Estimates, from a fitted model

Columns: ML-estimated bulk modulus B [GPa]; ML-estimated Young's modulus E [GPa]; ML-estimated formation enthalpy [eV/atom]; ML-estimated total thermal conductivity [W/(m K)]
Ti2ZnP2O10 (P21/c) | 100 148 -2.76 2.86
Cd3N2 | 112 106 0.25 6.5
Dy12Se (R-3m) | 46.1 64 -0.32 3.37
Li0.1Si0.9O | 61 95 -2.39 5.3
KRu4Sb12 | 94 117 -0.25 2.36
Ga2NW3 | 253 285 -0.14 14.0
Rb4Ge5O12 | 48.2 63 -2.05 2.53
TiIO | 34.8 60 -2.19 2.88